Estimated by a model fitted to DFT

With ML-estimated HSE06, we obtain for substitutional Nb on the Hf site directly beside an interstitial F atom in monoclinic HfO2 (remark: shallow levels aren't counted) a +1/0 level below the conduction band minimum of 4.79 eV.
Calculations on Zr atom at an interstitial site, q = 0 in Si (diamond-cubic) with ML-estimated r2SCAN yield a migration barrier of 2.19 eV.
Calculations on the O_Si-Ti_Si pair in 4H-SiC with surrogate HSE06 yield a complex binding energy with E_F at the valence band's top of 0.42 eV.